Estimated by a model fitted to DFT

According to surrogate r2SCAN+rVV10, I4/mmm VNi3(001) on C2/c Cu6Sn5(001) has an ideal work of separation of 3.12 J/m^2. At the surrogate r2SCAN+rVV10 level, hexagonal TaSi2(10-10) on α-Ta(100) shows an ideal work of separation of 4.87 J/m^2. According to surrogate r2SCAN+rVV10, ilmenite-type CaSnO3(01-12) on rhombohedral RbSmO2(0001) has an ideal work of separation of 0.35 J/m^2. At the surrogate r2SCAN+rVV10 level, 1T-PdTe2(0001) on rhombohedral Ti8C5(0001) shows an ideal work of separation of 3.11 J/m^2. At the surrogate r2SCAN+rVV10 level, cubic Pd13Te3(111) on hexagonal Be(0001) shows an ideal work of separation of 3.43 J/m^2. At the surrogate r2SCAN+rVV10 level, P21212 Pd7Se4(110) on P63/mmc Ti3SiC2(0001) shows an ideal work of separation of 4.49 J/m^2. According to surrogate r2SCAN+rVV10, cubic MgS(100) on monoclinic As2Te3(001) has an ideal work of separation of 0.29 J/m^2. According to surrogate r2SCAN+rVV10, orthorhombic ScGe2(021) on tetragonal Y2BiO2(001) has an ideal work of separation of 2.52 J/m^2. At the surrogate r2SCAN+rVV10 level, tetragonal Y2BiO2(001) on β-KBiS2(11-20) (remark: this method failed a lab check: work of separation) shows an ideal work of separation of 1.57 J/m^2. According to surrogate r2SCAN+rVV10, C2/m Ga2O3(100) on I4/m Ba2CaWO6(001) has an ideal work of separation of 1.44 J/m^2. At the surrogate r2SCAN+rVV10 level, Fd-3m SrPd2(111) on Pm-3m TmAu(111) shows an ideal work of separation of 2.43 J/m^2. At the surrogate r2SCAN+rVV10 level, tetragonal YSi2(001) on cubic SnTe(111) (remark: this method failed a lab check: work of separation) shows an ideal work of separation of 0.7 J/m^2. According to surrogate r2SCAN+rVV10, cubic RbCaF3(100) on antifluorite K2S(110) has an ideal work of separation of 0.58 J/m^2. At the surrogate r2SCAN+rVV10 level, cubic ZrIr3(111) on TiSi2(010) [Fddd] shows an ideal work of separation of 4.54 J/m^2. According to surrogate r2SCAN+rVV10, Im-3m V(100) on I-42d ZnGeP2(110) (remark: this method failed a lab check: work of separation) has an ideal work of separation of 3.71 J/m^2. According to surrogate r2SCAN+rVV10, cubic ScB12(100) on A15 Nb3Te(100) has an ideal work of separation of 4.74 J/m^2. At the surrogate r2SCAN+rVV10 level, Al(111) deposited on Sc2O3(110) (remark: this method failed a lab check: a work of adhesion's change between two substrates) shows an ideal work of separation of 1.18 J/m^2. At the surrogate r2SCAN+rVV10 level, CsCl-type PrHg(111) on hexagonal TaSi2(0001) shows an ideal work of separation of 2.46 J/m^2. According to surrogate r2SCAN+rVV10, cubic BaMoO3(100) on cubic PtAl(110) has an ideal work of separation of 2.04 J/m^2. According to surrogate r2SCAN+rVV10, tetragonal CdZnTe2(100) [zincblende (110)] on pyrochlore La2Zr2O7(110) has an ideal work of separation of 0.42 J/m^2. At the surrogate r2SCAN+rVV10 level, Os(0001) deposited on tetragonal zirconia-structured ZrO2(001) (remark: this method failed a lab check: a work of adhesion's change between two substrates) shows an ideal work of separation of 1.59 J/m^2. At the surrogate r2SCAN+rVV10 level, Sr(001) deposited on Al-terminated Ti3AlC2(0001) (remark: this method has passed no lab check, and failed one on pairs that react) shows an ideal work of separation of 1.38 J/m^2. At the surrogate r2SCAN+rVV10 level, cubic GaP(111)A on hexagonal SrCuAs(0001) shows an ideal work of separation of 0.87 J/m^2. According to surrogate r2SCAN+rVV10, Al(111) on MgTiO3(0001) (ilmenite structure) (remark: this method failed a lab check: a work of adhesion's change between two substrates) has an ideal work of separation of 0.71 J/m^2. At the surrogate r2SCAN+rVV10 level, C49 ZrSi2(010) on orthorhombic InPO4(011) (remark: this method failed a lab check: work of separation) shows an ideal work of separation of 2.4 J/m^2. According to surrogate r2SCAN+rVV10, cubic Ca(110) on L12 VIr3(110) has an ideal work of separation of 3.58 J/m^2. According to surrogate r2SCAN+rVV10, hexagonal Ho(0001) on orthorhombic CsCuO(110) (remark: this method failed a lab check: work of separation) has an ideal work of separation of 0.85 J/m^2. According to surrogate r2SCAN+rVV10, hexagonal WC(10-10) on tetragonal XeF2(101) (remark: this method failed a lab check: work of separation) has an ideal work of separation of 0.51 J/m^2. At the surrogate r2SCAN+rVV10 level, Al(001) deposited on PtCoO2(01−12) (remark: this method has passed no lab check, and failed one on pairs that react) shows an ideal work of separation of 2.95 J/m^2. At the surrogate r2SCAN+rVV10 level, I41md NbP(101) on Cccm SrGa2Te4(010) (remark: this method failed a lab check: work of separation) shows an ideal work of separation of 0.89 J/m^2. At the surrogate r2SCAN+rVV10 level, Fm-3m AcH2(110) on R-3m KNdS2(10-14) (remark: this method failed a lab check: work of separation) shows an ideal work of separation of 0.92 J/m^2. At the surrogate r2SCAN+rVV10 level, tetragonal CoPt(100) on trigonal MgBr2(0001) (remark: this method failed a lab check: work of separation) shows an ideal work of separation of 0.4 J/m^2.